Neural-network predictions for possibly hypothetical materials (not first-principles results):

[ML-r2SCAN] Co₃NTi₃ (No. 227): orientation-averaged linear expansion coefficient α(300 K) = 8.3 ppm/°C
[ML-r2SCAN] a-Zr-Hf-Ti-La-O (cation ratio Zr:Hf:Ti:La = 29:30:25:16) (remark: a learned potential made the glass): static relative permittivity = 23.2
[ML-r2SCAN with hybrid band edges] a-SnZrO₄/InAs interface (remark: a learned potential made the glass; this method failed a lab check): conduction-band offset ΔE_c (SnZrO₄ relative to InAs) = 1.53 eV
[ML-r2SCAN] Au₂Ba₂Zn₃ (No. 12): estimated VBM–CBM gap = 0.00 eV
[ML-r2SCAN] Bi₄CsNd₆O₉ (No. 147), (0001) surface: work function φ = 1.83 eV
[ML-r2SCAN] Co₅La₃Sc₂Y₅ (No. 10): estimated VBM–CBM gap = 0.00 eV
[ML-r2SCAN] ScZrCoMo (P4mm): modulus of rigidity (G) = 45.7 GPa
[an ML model of the study of adsorption in HSE06 (starting from r2SCAN's structures)] BNiRu₂Zr (No. 123), (001) surface: E_ads(H) from HSE06 = -0.94 eV
[ML-r2SCAN+U] Nb2Cr2Mo2O9 (I-42m): CBM effective mass = 2.31 m_0
[ML-r2SCAN and r2SCAN+rVV10] Au₃Br₂IK₆ (No. 7): static relative permittivity = 7.1
[ML-r2SCAN+rVV10] CuGaTe₂ (No. 122), (321) surface: ionization energy = 4.84 eV
[ML-HSE06] InNbO₃ (No. 109), indium-on-niobium antisite defect (remark: further charges may be stable): trap level E_t − E_v (+/0) = 0.21 eV
[ML-r2SCAN+rVV10] Se₆Tb₅ (No. 190), neutral terbium vacancy defect, Tb-rich chemical potentials: ΔE_f = 1.32 eV
[ML-r2SCAN] Fe5Pt3B2 (P-3), neutral B vacancy, B-rich: ΔE_f = 0.87 eV
[ML-r2SCAN] Nb₈RhTa₂ (No. 12): modulus of rigidity (G) = 52 GPa
[ML-HSE06 + spin-orbit coupling] CdS0.3125Se0.6875/AlP0.0625Sb0.9375 on InAs(001) (remark: this method failed a lab check): conduction band offset of AlP₀.₀₆₂₅Sb₀.₉₃₇₅ with respect to CdS₀.₃₁₂₅Se₀.₆₈₇₅ = 1.22 eV
[ML-r2SCAN+rVV10] AgCaClS (No. 121), (101) surface: ionization energy = 5.37 eV
[an ML model of a dielectric-dependent hybrid + spin-orbit coupling] LaScO₃/La₀.₅Y₀.₅ScO₃ interface on NdGaO₃(001) (remark: this method failed a lab check): conduction band offset of La₀.₅Y₀.₅ScO₃ with respect to LaScO₃ = 0.12 eV
[ML-r2SCAN] a-Si-La-O (cation ratio Si:La = 56:44) (remark: a learned potential made the glass): static relative permittivity = 12.6
[ML-PBEsol + spin-orbit coupling] PuGaPd2Pt (Pm): intrinsic resistivity at 300 K = 64 uOhm cm
[ML-r2SCAN with HSE06 band edges] As₆Be₂Zn (No. 15), arsenic-on-beryllium antisite defect (remark: further charges may be stable): trap level E_t − E_v (+/0) = 0.77 eV
[ML-r2SCAN] Zr5Se3 (Pnma), Se and Zr on each other's sites, charge: 0: ΔE for site exchange of a nearby atom pair = 3.27 eV
[ML-r2SCAN] amorphous Ta77Mg13C10 (remark: a learned potential made the glass): density = 13.73 g/cm³
[ML-HSE06 + spin-orbit coupling] Hg₀.₄₃₇₅Mg₀.₅₆₂₅S₀.₃₇₅Se₀.₆₂₅/Hg₀.₀₆₂₅Cd₀.₃₇₅Mg₀.₅₆₂₅S interface on InP(001) (remark: this method failed a lab check): valence band offset of Hg₀.₄₃₇₅Mg₀.₅₆₂₅S₀.₃₇₅Se₀.₆₂₅ with respect to Hg₀.₀₆₂₅Cd₀.₃₇₅Mg₀.₅₆₂₅S = 0.59 eV
[ML-r2SCAN+rVV10 with HSE06 band edges] interface between Re(0001) and LiGaO₂(010) (β-NaFeO2 structure): n-type barrier height = 1.39 eV
[ML-r2SCAN] Rh, Ge at infinite dilution: solution energy referenced to the solute's elemental chemical potential = -0.80 eV
[ML-r2SCAN+rVV10 with HSE06 band edges] LiCl(100) (Fm3̄m) on top of BaNiO₃(101̄0) (P6₃/mmc): valence band offset of LiCl with respect to BaNiO₃ = -0.74 eV
[ML-r2SCAN+rVV10] TlCoSn2Cl7 (Pnnm): modulus of rigidity (G) = 9.5 GPa
[ML-r2SCAN+rVV10 with HSE06 band edges] Pm-3m Ti3AlC(100) on Pnma YScO3(001) (remark: this method failed a lab check): n-type barrier height = 2.28 eV
[ML-HSE06 + spin-orbit coupling] Ge/In₀.₀₆₂₅Ga₀.₉₃₇₅As₀.₈₇₅P₀.₁₂₅ interface on GaAs(110) (remark: this method failed a lab check): valence band offset of Ge with respect to In₀.₀₆₂₅Ga₀.₉₃₇₅As₀.₈₇₅P₀.₁₂₅ = 0.61 eV
[ML-r2SCAN+rVV10] a-La-Al-Zr-Hf-O (cation ratio La:Al:Zr:Hf = 64:22:10:4) (remark: a learned potential made the glass): density = 5.80 g/cm³
[ML-r2SCAN] amorphous Si44Zr20La18Hf18 oxide (remark: a learned potential made the glass): static relative permittivity = 12.7